At the ML-r2SCAN+rVV10 level, PaAsPCl13 [Cmc21] shows an average electron effective mass of 24.8 m_0.

At the ML-DFT (r2SCAN) level, SiCH3 [P-3] shows an average electron effective mass of 0.64 m_0.

At the ML-r2SCAN+U level, CaSc2MoO6 [P1] shows an average electron effective mass of 9.1 m_0.

According to ML-r2SCAN+rVV10, FrMoH2Cl8 [P-1] has an average electron effective mass of 4.4 m_0.

At the ML-DFT (r2SCAN) level, GaIn3P4 [P321] shows an average electron effective mass of 0.097 m_0.

At the ML-DFT (r2SCAN) level, BiIn2TaO8 [Cmmm] shows an average electron effective mass of 0.30 m_0.

At the ML-DFT (r2SCAN) level, LaK(GeTe3)2 [C2/c] shows an average electron effective mass of 0.61 m_0.

At the ML-r2SCAN+U level, Ba2GdMg2VF18 [Amm2] shows an average electron effective mass of 15.6 m_0.